Properties predicted by machine learning for possibly hypothetical materials.

When Zr3Sc2WN8 (Cc) is calculated with ML-r²SCAN, the single-crystal elastic constant C44 is 97.5 GPa.
We ran ML-r²SCAN on La2Y4Zn3Sn3 (Fm-3m, no. 225) and found that its single-crystal elastic constant C44 is 40.6 GPa.
When CeSiGeMoPt (Pm, no. 6) is calculated with ML-r²SCAN, the single-crystal elastic constant C44 is 76.4 GPa.
We ran ML-r2SCAN+rVV10 on C15H24N2O4 (P1, no. 1) and found that its single-crystal elastic constant C44 is 7.0 GPa.
We ran ML-r²SCAN on TiV2B6 (P6/mmm) and found that its single-crystal elastic constant C44 is 237.8 GPa.
We ran ML-r2SCAN+rVV10 on SrCu2Te2 (P-3m1, no. 164) and found that its single-crystal elastic constant C44 is 16.7 GPa.
We ran ML-r²SCAN on SrPd5Te2 (Immm, no. 71) and found that its single-crystal elastic constant C44 is 18.6 GPa.
When CaSc2GaO (P4/mmm) is calculated with ML-r²SCAN, the single-crystal elastic constant C44 is 66.1 GPa.
When Sc2CoRhGa4 (Amm2) is calculated with ML-r²SCAN, the single-crystal elastic constant C44 is 36.4 GPa.
We ran ML-r²SCAN on Pr2TcC2 (P4_2/mnm, no. 136) and found that its single-crystal elastic constant C44 is 45.3 GPa.
We ran ML-r²SCAN on Ba3Ca2La5ScSn (Pm, no. 6) and found that its single-crystal elastic constant C44 is 14.4 GPa.
We ran ML-r²SCAN on Mg3In12Ge14Rh9 (P1) and found that its single-crystal elastic constant C44 is 42.2 GPa.
When VPtBi6 (R-3, no. 148) is calculated with ML-r2SCAN+rVV10, the single-crystal elastic constant C44 is 19.4 GPa.
When CaN12 (P6/mmm, no. 191) is calculated with ML-r2SCAN+rVV10, the single-crystal elastic constant C44 is 6.8 GPa.
When SrFe2Ni2B (P4/mmm, no. 123) is calculated with ML-r²SCAN, the single-crystal elastic constant C44 is 51.1 GPa.
We ran ML-r²SCAN on Mg3Ho2Sn3S12 (Pmc2_1, no. 26) and found that its single-crystal elastic constant C44 is 30.6 GPa.
When CdMn(SCP)4 (I-4) is calculated with ML-r²SCAN, the single-crystal elastic constant C44 is 17.5 GPa.
When Mn4As6N12S (I-43m, no. 217) is calculated with ML-r²SCAN, the single-crystal elastic constant C44 is 51.1 GPa.
When Y2Pt4PbGa3 (P-4m2) is calculated with ML-r²SCAN, the single-crystal elastic constant C44 is 31.0 GPa.
We ran ML-r²SCAN on Ca2Au4GeRh3 (P-4m2, no. 115) and found that its single-crystal elastic constant C44 is 26.0 GPa.
When Sc2Pt6GeB (R-3m, no. 166) is calculated with ML-r²SCAN, the single-crystal elastic constant C44 is 41.4 GPa.
When TiBe3Cu3P4 (P2/m) is calculated with ML-r2SCAN+rVV10, the single-crystal elastic constant C44 is 55.1 GPa.
We ran ML-r²SCAN on In3Fe4Sn3Pt21 (I4/mmm) and found that its single-crystal elastic constant C44 is 79.9 GPa.
When K2VGaCuTe4Se (Fddd) is calculated with ML-r2SCAN+rVV10, the single-crystal elastic constant C44 is 8.3 GPa.
We ran ML-r2SCAN+rVV10 on SrCaZnAs2 (Cmc21) and found that its single-crystal elastic constant C44 is 27.8 GPa.
When Zn2LaMgS4 (P3) is calculated with ML-r²SCAN, the single-crystal elastic constant C44 is 24.9 GPa.
When LaZr3Ga5Pd2Au (I4_1md, no. 109) is calculated with ML-r²SCAN, the single-crystal elastic constant C44 is 53.2 GPa.
We ran ML-r²SCAN on PuTlCu6S8 (P6_3/mmc, no. 194) and found that its single-crystal elastic constant C44 is 20.9 GPa.
When Dy3WO6(GaO3) (P6_3, no. 173) is calculated with ML-r²SCAN, the single-crystal elastic constant C44 is 68.6 GPa.
We ran ML-r²SCAN on Y2Sc2TeWO12 (P-3m1, no. 164) and found that its single-crystal elastic constant C44 is 75.2 GPa.
When Y3Ge3H4C29 (Cmcm) is calculated with ML-r²SCAN, the single-crystal elastic constant C44 is 14.4 GPa.
We ran ML-r²SCAN on MgPtAu4 (C2/m, no. 12) and found that its single-crystal elastic constant C44 is 44.0 GPa.